Surrogate-model predictions for materials that may not exist.

* IrO2(100)/SnS2(0001) interface: ML-r2SCAN+rVV10 with HSE06 band edges (remark: this method failed a lab check) Schottky barrier height for holes 1.41 eV
* PdTe2(0001)/trigonal Si3N4(10-10) interface: ML-r2SCAN+rVV10 with HSE06 band edges (remark: this method failed a lab check) Schottky barrier height for holes 1.83 eV
* Cmcm NbB(010) on Pnma CaZrO3(100): ML-r2SCAN+rVV10 with HSE06 band edges (remark: this method failed a lab check) Schottky barrier height for holes 4.47 eV
* 1T'-MoTe2(001)/La2SiO5(100) interface: ML-r2SCAN+rVV10 with HSE06 band edges (remark: this method failed a lab check) Schottky barrier height for holes 1.74 eV